ML estimates for materials that may not exist.

* Zn3Au on amorphous HfO2: ML-r²SCAN (remark: a learned potential made the glass; this method failed a lab check) Φm,eff 3.9 eV
* crystalline Ga/HfO2, interfacial oxygen 4.5 nm⁻²: ML-r²SCAN (remark: a learned potential made the glass; this method failed a lab check) Φm,eff 4.3 eV
* La3Nb/ZrO2: ML-r²SCAN (remark: a learned potential made the glass; this method failed a lab check) Φm,eff 3.6 eV
* PdFe/Al2O3: ML-r²SCAN (remark: a learned potential made the glass; this method failed a lab check) Φm,eff 4.8 eV
* Nb3In/HfSiO4: ML-r²SCAN (remark: a learned potential made the glass; this method failed a lab check) Φm,eff 4.2 eV
* Co3Ti/ZrO2: ML-r²SCAN (remark: a learned potential made the glass; this method failed a lab check) Φm,eff 4.2 eV
* W3Cr/ZrO2: ML-r²SCAN (remark: a learned potential made the glass; this method failed a lab check) Φm,eff 4.0 eV
* crystalline Ta3NbC4/Al2O3, interfacial oxygen 2 nm⁻²: ML-r²SCAN (remark: a learned potential made the glass; this method failed a lab check) Φm,eff 4.9 eV